# ML estimates for known or invented materials (not calculations)

orthorhombic Bi2GeO5 (Cmc2_1, #36) by ML-r²SCAN -> ε(0) 34
monoclinic Cs2Cd2Po2S (C2/m, #12) by ML-r²SCAN and r²SCAN+rVV10 -> ε(0) 11
monoclinic SrTe(PO4)2 (C2/m, #12) by ML-r²SCAN -> ε(0) 17
monoclinic ScMoN3 (C2/c, #15) by ML-r²SCAN -> ε(0) 21
monoclinic HgV2O2F8 (C2/m, #12) by ML-r²SCAN and r²SCAN+rVV10 -> ε(0) 7
triclinic Na2Sr2UO2S4 (P-1, #2) by ML-r²SCAN -> ε(0) 12
orthorhombic CaB12C2 (Imma, #74) by ML-r²SCAN -> ε(0) 11
monoclinic Fe6SF11 (Cm, #8) by ML-r²SCAN+U and HSE06 -> ε(0) 8
tetragonal TlAgTiO4 (P4/nmm, #129) by ML-r²SCAN -> ε(0) 29
orthorhombic Si6H7C3N (P2_12_12, #18) by ML-r²SCAN and r²SCAN+rVV10 -> ε(0) 4.8
triclinic C24H24MnN6O8S2 (P-1, #2) by ML-r²SCAN and r²SCAN+rVV10 -> ε(0) 4.5
monoclinic CsSiAsTe (Cm, #8) by ML-r²SCAN and r²SCAN+rVV10 -> ε(0) 8
triclinic Ba9Nb7F53 (P1, #1) by ML-r²SCAN -> ε(0) 10
orthorhombic HgCd2SeS2 (Cmc2_1, #36) by ML-r²SCAN and r²SCAN+rVV10 -> ε(0) 12
monoclinic DyWO4Cl (C2/m, #12) by ML-r²SCAN -> ε(0) 8
monoclinic In(PO3)3 (Cc, #9) by ML-r²SCAN -> ε(0) 5.6
tetragonal Sr2PtTiO6 (I4/m, #87) by ML-r²SCAN+U and HSE06 -> ε(0) 27
triclinic BiP2Te6 (P1, #1) by ML-r²SCAN+rVV10 and HSE06 -> ε(0) 27
monoclinic SrSnS2 (P2_1/c, #14) by ML-r²SCAN and r²SCAN+rVV10 -> ε(0) 17
Ta2SbAs2Ir2RhO16 (C2/c) by ML-r²SCAN+U and HSE06 -> ε(0) 18
cubic Tl6CoBS6 (P4_332, #212) by ML-r²SCAN and r²SCAN+rVV10 -> ε(0) 24
monoclinic CsSrNbSe4 (P2_1/m, #11) by ML-r²SCAN and r²SCAN+rVV10 -> ε(0) 9
tetragonal AgIn3As2S2 (P-4m2, #115) by ML-r²SCAN -> ε(0) 14
monoclinic molybdenum trioxide (P2_1/c, #14) by ML-r²SCANh -> ε(0) 40
tetragonal NaCl2 (I4_1/a, #88) by ML-HSEsol -> ε(0) 9
tetragonal Ca2Mn2OPo2F2 (I4/mmm, #139) by ML-r²SCAN and HSE06 -> ε(0) 21
rhombohedral KHoSe2 (R-3m, #166) by ML-r²SCAN and r²SCAN+rVV10 -> ε(0) 11
hexagonal Er3CuGeS7 (P6_3, #173) by ML-r²SCAN -> ε(0) 15
thenardite-type cadmium orthosilicate by ML-r²SCAN -> ε(0) 11
orthorhombic Y2Zn2O5 (Fdd2, #43) by ML-r²SCAN -> ε(0) 14
AcBi12Sc11O36 (R3m) by ML-r²SCAN -> ε(0) 32
monoclinic Li4V3Ge2P2O17 (Cc, #9) by ML-r²SCAN -> ε(0) 13